Machine-learning estimates, not calculations

cubic niobium carbide (100)/cubic lead selenide (100) stack by ML-r2SCAN+rVV10 (remark: this method failed a lab check: work of separation) → work of separation 0.9 J/m²
cubic sodium fluoride (100)/cubic gallium antimonide (100) stack by ML-r2SCAN+rVV10 → work of separation 0.4 J/m²
cubic tantalum nitride (100)/orthorhombic V₂B₃ (111) stack by ML-r2SCAN+rVV10 → work of separation 2.9 J/m²
P63mc AlN(11-20) on Pnma Sr2Ge(001) by ML-r2SCAN+rVV10 → work of separation 1 J/m²
tetragonal Ba₃TiS₅ (001)/orthorhombic PtGeSe (010) stack by ML-r2SCAN+rVV10 → work of separation 0.8 J/m²
P-AuBr (001)/orthorhombic Ba₂PdF₆ (100) stack by ML-r2SCAN+rVV10 → work of separation 0.2 J/m²
cubic lanthanum monosulfide (100)/monoclinic molybdenum dioxide (010) stack by ML-r2SCAN+rVV10 → work of separation 2.1 J/m²
cubic LaMg₂ (111)/tetragonal dihafnium silicide (211) stack by ML-r2SCAN+rVV10 → work of separation 2.3 J/m²
I4/mcm RbN3(001) on Pnnm RuSb2(010) by ML-r2SCAN+rVV10 → work of separation 0.7 J/m²
orthorhombic calcium zirconate (001)/orthorhombic silver copper sulfide (010) stack by ML-r2SCAN+rVV10 → work of separation 0.6 J/m²
Ce(111) on Si-ended W5Si3(110) (W5Si3 structure) by ML-r2SCAN+rVV10 (remark: this method has passed no lab check, and failed one on pairs that react) → work of separation 3 J/m²
cubic LaPb₃ (110)/B2 HoRh (110) stack by ML-r2SCAN+rVV10 → work of separation 2.1 J/m²
MoSi2-type TaNi₂ (001)/L10 platinum manganese (001) stack by ML-r2SCAN+rVV10 → work of separation 4.3 J/m²
Im-3m Ta(100) on Pnma Ba3GeO(010) by ML-r2SCAN+rVV10 (remark: this method failed a lab check: work of separation) → work of separation 1.2 J/m²
hexagonal Nb₅N₆ (0001)/trigonal calcium magnesium nitride (0001) stack by ML-r2SCAN+rVV10 (remark: this method failed a lab check: work of separation) → work of separation 2 J/m²
silver (111) on a molybdenum monocarbide (101̄0) substrate by ML-r2SCAN+rVV10 (remark: this method has passed no lab check, and failed one on pairs that react) → work of separation 2.6 J/m²